Crystal, Space group, System, Method, Remark, Result
In0.25Al0.125Ga0.625As–GaxAl1−xP (x = 0.6875) heterointerface (substrate: InP(001)), -, -, ML-HSE06+SOC, this method failed a lab check, band offset CBM(Ga0.6875Al0.3125P) − CBM(In0.25Al0.125Ga0.625As) 0.19 eV
In0.375Ga0.625As0.8125P0.1875–AlxGa1−xSb (x = 0.4375) heterointerface (substrate: InAs(001)), -, -, ML-HSE06+SOC, this method failed a lab check, band offset CBM(Al0.4375Ga0.5625Sb) − CBM(In0.375Ga0.625As0.8125P0.1875) 1.12 eV
Bi3InGe6O18, P3, -, ML-r²SCAN, -, high-frequency dielectric constant ε_∞ (r2SCAN) 4.07
Cr2O3(001) surface, "Pbca, orthorhombic", from the bulk band edges, ML-HSE, -, VBM depth below vacuum 6.75 eV
Y2RhCu3, Fmmm, -, ML-r²SCAN, -, heat of formation -0.37 eV/atom
ZnGeAs2, "I-42d, tetragonal", "Fe_Zn center, at the defect's most favorable μ limit", ML-r²SCAN with HSE06 band edges, further charges may be stable, defect formation energy with E_F halfway between the VBM and CBM 0.83 eV
CaSnO3–KxAg1−xTaO3 (x = 0.5) heterointerface (substrate: SrTiO3(001)), -, -, an ML model of a dielectric-dependent hybrid+SOC, this method failed a lab check, band offset CBM(K0.5Ag0.5TaO3) − CBM(CaSnO3) -0.70 eV
amorphous 29Al2O3–54.2MgO–16.8SiO2 (mol%), -, -, ML-r²SCAN, a learned potential made the glass, energy of formation per atom -2.99 eV/atom
amorphous 81.3ZnO–7In2O3–6.4WO3–5.3ZrO2 (mol%), -, -, ML-r²SCAN+rVV10, a learned potential made the glass, density ρ 6.01 g/cm³
K6Nb9B7O36, P-1, -, ML-r²SCAN, -, B_0 89 GPa
Ba2Sr14Ca14CuSb7Pd, I4/mmm, -, ML-r²SCAN, -, plasma frequency ω_p 1.44 eV
GaRhLa3, "C2/m, monoclinic", -, ML-GGA-PBEsol, -, room-temperature resistivity 183 μΩ cm
CoV5LiO10, "Pmm2, orthorhombic", -, ML-r²SCAN, -, estimated band gap 0.00 eV
C8H17NO8, "P-1, triclinic", -, ML-r²SCAN+rVV10, -, m_h* 11.9 m₀
amorphous Ge23S62Te15, -, -, ML-r²SCAN+rVV10, a learned potential made the glass, E 14.1 GPa
SnGe6Te7, R3, -, ML-r²SCAN, -, estimated band gap 0.62 eV